Estimated by a model fitted to DFT

estimated r²SCAN+rVV10 run on Pm-3n V3Si(111) on P-3m1 CaI2(0001) (remark: this method failed a lab check: work of separation) finished: work of separation = 0.4 J m⁻²
estimated r²SCAN+rVV10 run on ScSe (100) covered by YZn (100) finished: work of separation = 1.56 J m⁻²
estimated r²SCAN+rVV10 run on RbCl (100) covered by VRh₃ (111) (remark: this method failed a lab check: work of separation) finished: work of separation = 0.57 J m⁻²
estimated r²SCAN+rVV10 run on TaSi₂ (0001) covered by HfB₂ (0001) finished: work of separation = 5.2 J m⁻²